Estimates for ideal, clean interfaces

Crystal & Functional & Remark & Work of separation (WoS) [J m-2] \\
\hline
Ti2InN(0001) on an Ir2Si(010) substrate & estimated r2SCAN+rVV10 & - & 5.92 \\
PtSb(10-10) on a NiAl(110) substrate & estimated r2SCAN+rVV10 & - & 2.19 \\
NiSb(10-11) on an Er(10-10) substrate & estimated r2SCAN+rVV10 & - & 3.41 \\
Ti2O(01-11) on a SrGa4O7(110) substrate & estimated r2SCAN+rVV10 & this method failed a lab check: work of separation & 2.12 \\
Hf3Si2(100) on an YB4(001) substrate & estimated r2SCAN+rVV10 & - & 4.7 \\
Ni3N(0001) on a K2HgO2(001) substrate & estimated r2SCAN+rVV10 & this method failed a lab check: work of separation & 0.59 \\
R-3m Sb(0001) on Fd-3m YPt2(110) & estimated r2SCAN+rVV10 & - & 1.76 \\
Ta3Al2C(110) on a SrPo(100) substrate & estimated r2SCAN+rVV10 & this method failed a lab check: work of separation & 1.1 \\
Ba3SnO(111) on an Er2O2Se(0001) substrate & estimated r2SCAN+rVV10 & this method failed a lab check: work of separation & 1.29 \\
AlB2(10-11) on an Ir4Si5(100) substrate & estimated r2SCAN+rVV10 & - & 2.38 \\
CoSi2(111) on a Lu(10-11) substrate & estimated r2SCAN+rVV10 & - & 3.82 \\
PdCu3(100) on a ZnTe(110) substrate & estimated r2SCAN+rVV10 & this method failed a lab check: work of separation & 1.38 \\
P4/mmm MnPt(101) on Fm-3m CoSi2(110) & estimated r2SCAN+rVV10 & - & 3.54 \\
Zr2Ni(101) on a HfSi2(010) substrate & estimated r2SCAN+rVV10 & - & 4.18 \\
ZrMo2(110) on an YAlO3(100) substrate & estimated r2SCAN+rVV10 & this method failed a lab check: work of separation & 2.3 \\
Mo2GaC(0001) on a Mo3B2(100) substrate & estimated r2SCAN+rVV10 & - & 5.43 \\